Properties predicted by machine learning:

We ran ML-r2SCAN+rVV10 on amorphous Si5Te37Ag58 (remark: a learned potential made the glass) and found that its density is 7.76 g/cm³. We ran ML-r2SCAN+rVV10 on the BaAg₂(011)/LaCu₂(10-10) interface (remark: this method failed a lab check) and found that its work of separation is 1.74 J/m². When a substitutional Cu impurity at the Cd site (Cu_Cd) in Cd₂OSe in No. 122 (growth conditions most conducive to defect formation) is calculated with ML-r2SCAN with HSE06 band edges (remark: further charges may be stable), the formation energy with Fermi level in mid gap is 0.80 eV. We ran ML-r2SCAN+rVV10 on Mo(110) on a Ta₂O₅(110) (B-type pentoxide structure) substrate (remark: this method failed a lab check) and found that its work of separation is 1.70 J/m². When RbClO₂ in No. 152 is calculated with ML-r²SCAN, the electronic permittivity by r2SCAN is 2.39. When the MgF₂(100)/trigonal La₂O₃(0001) heterojunction is calculated with ML-r2SCAN+rVV10 with HSE06 band edges, the valence offset (film less substrate) is -3.84 eV. When amorphous Ge26Se49S25 is calculated with ML-r²SCAN (remark: a learned potential made the glass), the static dielectric constant is 6.76. When amorphous S58Nb34Ti8 oxide is calculated with ML-r2SCAN+rVV10 (remark: a learned potential made the glass), the formation energy is -2.20 eV/atom. When the RbBr(110)/La₂O₂Te(103) heterojunction is calculated with ML-r2SCAN+rVV10 with HSE06 band edges, the valence offset (film less substrate) is -3.00 eV. We ran ML-r²SCAN on amorphous 66.7SiO₂-13Ta₂O₅-20.3MgO (mol%) (remark: a learned potential made the glass) and found that its estimated gap with tail states is 3.88 eV. When the (0001) surface of Ta15GaSi9W2C4 in P63/mmc is calculated with ML-r²SCAN, the work function is 4.16 eV. We ran ML-r2SCAN+U on the (11-1) RbCeCr₂O₈ surface in No. 12 (from the bulk band edges) and found that its ionization energy is 5.43 eV. When Zr₃InS in No. 63 is calculated with ML-r2SCAN+rVV10, the estimated band gap is 0.00 eV. We ran ML-r2SCAN+rVV10 on the (0001) CsEuSe₂ surface in No. 166 and found that its work function is 1.82 eV. We ran ML-r²SCAN on amorphous Y49Si29La13Mg9 oxide (remark: a learned potential made the glass) and found that its formation energy is -3.47 eV/atom. When an IrO₂ contact on ZnO(0001) is calculated with ML-r2SCAN with HSE06 band edges (remark: this method failed a lab check), the electron barrier is 1.21 eV.